Estimates, from a fitted model

Columns: ML-estimated melting temperature [K]; ML-estimated bulk modulus [GPa]; ML-estimated shear modulus [gigapascals]; ML-estimated Debye temperature [kelvin]
Pd<sub>3</sub>CoSb<sub>4</sub>, 1104 106 40 240
Ga2Co, 1082 128 70 411
CsSH, 619 14.0 7.3 150
BaF3K, 1324 40.1 19 281
Pt3Sb2S2, 1142 88 16 153
Ca(ReO4)2 (P-3m1), 941 23.5 15 225
SbSe2, 831 29.6 14 172
Mg<sub>0.93</sub>Cd<sub>0.07</sub>O, 2523 157 110 815